Machine-learning estimates for possibly hypothetical materials.

50ZrO2·39SrO·11GeO2 glass
functional: ML-r2SCAN+rVV10
remark: a learned potential made the glass
formation energy per atom (E_form): -3.32 eV/atom

54ZrO2·46SiO2 glass
functional: ML-r2SCAN+rVV10
remark: a learned potential made the glass
formation energy per atom (E_form): -3.30 eV/atom